Machine-learning estimates, not calculations

When PtCoO2(0001)/ThSe2(001) is calculated with ML-predicted r²SCAN+rVV10 (remark: this method failed a lab check: work of separation), the interface separation energy is 3.35 J/m^2.
When PdCoO2(01-12)/YNi2(110) is calculated with ML-predicted r²SCAN+rVV10, the interface separation energy is 3.11 J/m^2.
We ran ML-predicted r²SCAN+rVV10 on Fm-3m Ag(111) on Pm-3m LuPd(111) and found that its interface separation energy is 2.3 J/m^2.
We ran ML-predicted r²SCAN+rVV10 on TbZn(110)/FeBO3(0001) (remark: this method failed a lab check: work of separation) and found that its interface separation energy is 2.72 J/m^2.
When Fm-3m Li2O(111) on P63mc BeO(0001)B is calculated with ML-predicted r²SCAN+rVV10, the interface separation energy is 2.11 J/m^2.
We ran ML-predicted r²SCAN+rVV10 on Ru(10-10)/GeSe(100) (remark: this method failed a lab check: work of separation) and found that its interface separation energy is 2.55 J/m^2.
We ran ML-predicted r²SCAN+rVV10 on Pnma SrTa2O6(100) on P4/nmm SrTiN2(001) and found that its interface separation energy is 0.88 J/m^2.
When Co2FeAl(110)/V8N(110) is calculated with ML-predicted r²SCAN+rVV10, the interface separation energy is 4.5 J/m^2.